Machine-learning estimates, not calculations

{"compound": "4H-SiC", "system": "Mg–P complex (Mg_C–P_Si)", "method": "estimated HSE06", "association energy (> 0 is attractive) for Mg_C^{-} + P_Si^{+} -> (Mg_C–P_Si)^{0} [eV]": 1.67}
{"compound": "rutile TiO2", "space_group": "P42/mnm", "system": "Li on Ti's site next to Mg on Ti's site", "method": "estimated HSE06", "association energy (> 0 is attractive) for Li_Ti^{-} + Mg_Ti^{0} + h⁺ -> (Li_Ti–Mg_Ti)^{0} [eV]": 0.74}
{"compound": "α-Al2O3", "space_group": "R-3c", "system": "Ge–Ni complex (Ge_Al–Ni_i)", "method": "ML-estimated HSE06", "association energy (> 0 is attractive) for Ge_Al^{+} + Ni_i^{0} -> (Ge_Al–Ni_i)^{+} [eV]": 0.57}
{"compound": "cubic BN", "space_group": "F-43m", "system": "P–Se complex (P_B–Se_N)", "method": "ML-estimated HSE06", "association energy (> 0 is attractive) for Fermi energy at mid-gap [eV]": -2.09}
{"compound": "m-HfO2", "system": "Re–Ta complex (Re_Hf–Ta_Hf)", "method": "ML-predicted HSE06", "association energy (> 0 is attractive) for Re_Hf^{2+} + Ta_Hf^{+} -> (Re_Hf–Ta_Hf)^{3+} [eV]": -0.35}
{"compound": "2H-WSe2", "system": "F–K complex (F_i–K_i)", "method": "estimated HSE06", "association energy (> 0 is attractive) for Fermi energy at the conduction band edge [eV]": 0.55}
{"compound": "GaAs", "system": "Sr–Co complex (Sr_Ga–Co_i)", "method": "estimated HSE06", "association energy (> 0 is attractive) for Sr_Ga^{-} + Co_i^{+} -> (Sr_Ga–Co_i)^{0} [eV]": 0.5}
{"compound": "Si", "system": "F–vacancy complex (F_Si–V_Si)", "method": "surrogate HSE06", "association energy (> 0 is attractive) for neutral pair from neutral constituents [eV]": 3.34}
{"compound": "Ge", "system": "Ag–Te complex (Ag_Ge–Te_Ge)", "method": "ML-estimated HSE06", "association energy (> 0 is attractive) for Ag_Ge^{2-} + Te_Ge^{2+} + e⁻ -> (Ag_Ge–Te_Ge)^{-} [eV]": 1.61}
{"compound": "monoclinic Ga2O3", "system": "Cd–S complex (Cd_Ga–S_O)", "method": "estimated HSE06", "association energy (> 0 is attractive) for Fermi energy at the conduction band edge [eV]": 0.09}